Estimated by a model fitted to DFT

* monoclinic HfO2, complex of Si on the Hf site and a K interstitial: ML-HSE06 binding energy for Si_Hf(-1) + K_i(+1) → Si_Hf–K_i(0) 1.07 eV
* ZrO2 (P21/c), Co migration by the interstitial mechanism, monoclinic, charge +1: ML-HSE06 migration barrier 2.78 eV
* ZnTe, Au on interstitial sites in charge state +1, zinc-blende: surrogate r2SCAN migration barrier 0.38 eV
* TiO2 (P42/mnm), Te migration by the interstitial mechanism, rutile, charge +2: estimated r2SCAN migration energy 1.25 eV
* orthorhombic Si2N2O, complex of a single W atom replacing Si and Sc occupying one Si site at nearest-neighbour separation: ML-HSE06 (remark: shallow levels aren't counted) transition level above valence band (-2/-3) 6.55 eV
* β-Si3N4, complex of Be on the Si site and substitutional Ti on the Si sublattice: estimated HSE06 binding energy for Be_Si(0) + Ti_Si(0) → Be_Si–Ti_Si(0) 0.4 eV
* diamond, Sc_C substitution next to an extra, interstitial C atom: ML-HSE06 (remark: shallow levels aren't counted) transition level above valence band (+1/0) 1.73 eV
* SiGe, ordered as zinc blende (the real alloy is random), C_i interstitial next to a Cr_i interstitial: ML-HSE06 (remark: shallow levels aren't counted) ε(+1/0) − E_V 0.29 eV
* GaSb, Ti substituting Ga and migrating via a Ga vacancy carrying total charge +1, zinc-blende: ML-estimated HSE06 diffusion barrier 1.79 eV
* 4H-SiC, Si on the C sublattice in the first coordination shell of As substituting for C: ML-predicted HSE06 energy gain upon As_C(+1) + Si_C(+1) → As_C–Si_C(+2) -0.19 eV
* h-BN, complex of a Fe atom occupying a B site and In at a B site: ML-HSE06 binding energy in the neutral charge state 0.29 eV
* wurtzite BeO, complex of Lu replacing a Be atom and Ti at a Be site: ML-predicted HSE06 (remark: shallow levels aren't counted) (-1/-2) level measured from the valence band maximum 8.75 eV
* Ir (Fm-3m), O on the Ir site paired with a Ir vacancy, fcc: ML-predicted r2SCAN diffusion barrier 1.61 eV
* rock-salt MgO, O monovacancy adjacent to Y substituting for Mg: ML-predicted HSE06 binding energy (positive if they attract) (Y_Mg(+1) + v_O(0) → Y_Mg–v_O(+1)) 0.19 eV
* w-AlN, substitutional Fe on the Al sublattice next to an Al vacancy: ML-HSE06 (remark: shallow levels aren't counted) transition level below conduction band (-3/-4) 0.56 eV
* CdTe (F-43m), +5 state of the interstitial Nb atom, zinc-blende: estimated HSE06 migration barrier 1.63 eV
* theta-Al2O3, B at an Al site next to a N interstitial: estimated HSE06 binding energy for B_Al(0) + N_i(-1) → B_Al–N_i(-1) 0.72 eV
* HfSiO4 (I41/amd), Zr on Si's site next to interstitial N: estimated HSE06 reaction energy gain for Zr_Si(0) + N_i(-2) → Zr_Si–N_i(-2) 0.7 eV
* α-quartz SiO2, nearest-neighbor pair of Zn replacing a Si atom and substitutional Te on the O sublattice: ML-predicted HSE06 (remark: shallow levels aren't counted) transition level above valence band (-1/-2) 4.89 eV
* Ga2O3, -3 state of La_Ga bound to a nearest-neighbour Ga vacancy, β-phase: ML-estimated r2SCAN migration barrier 2.28 eV
* zinc-blende InP, Lu_In substitutional defect adjacent to the Ga_P substitutional defect: ML-HSE06 Fermi-level-dependent binding energy at the valence band's top 0.17 eV
* zinc-blende GaAs, Ge_Ga substitution paired with an extra, interstitial Be atom: ML-predicted HSE06 binding energy (positive if they attract) (Ge_Ga(+1) + Be_i(+2) → Ge_Ga–Be_i(+3)) -0.75 eV
* rutile SnO2, In substituting for Sn and the Si-on-Sn substitution side by side: surrogate HSE06 (remark: shallow levels aren't counted) ε(0/-1) above the valence band maximum 1.04 eV
* rutile GeO2 (P42/mnm), one Li atom in place of a host Ge atom and substitutional Y on the Ge site on neighbouring sites: ML-estimated HSE06 pair binding energy (Li_Ge(-1) + Y_Ge(-1) → Li_Ge–Y_Ge(-2)) 0.72 eV
* diamond cubic Si, complex of an extra N atom between lattice sites and the Ag-on-Si substitution at nearest-neighbour separation: ML-predicted HSE06 (remark: shallow levels aren't counted) 0/-1 thermodynamic level below the CBM 0.36 eV
* germanium, complex of In on the Ge site and a La atom occupying a Ge site: ML-HSE06 charge-neutral pair binding energy 1 eV
* LiTaO3 (R3c), Al interstitial in the +1 charge state, rhombohedral: ML-r2SCAN migration energy 1.59 eV
* GaN (P63mc), vacancy-mediated As diffusion, wurtzite, on N's site, paired with a vacancy of N, charge -1: surrogate r2SCAN kinetic barrier to long-range diffusion 4.36 eV
* tetragonal SrTiO3, Y-on-Ti substitution as a nearest neighbour of Al occupying one Ti site: ML-HSE06 pair binding energy for a Fermi level at the host's own trapped hole's level 0.29 eV
* fluorite CeO2, Ga on Ce's site next to Ti on Ce's site: ML-estimated HSE06 reaction energy gain for Ga_Ce(-2) + Ti_Ce(-1) → Ga_Ce–Ti_Ce(-3) 0.27 eV
* CoSi2 (Fm-3m), vacancy-mediated scandium diffusion, fluorite-type, on Si's site, paired with a vacancy of Si: ML-r2SCAN migration enthalpy 1.96 eV
* bixbyite Y2O3, P on Y's site next to interstitial Be: estimated HSE06 neutral binding energy 2.31 eV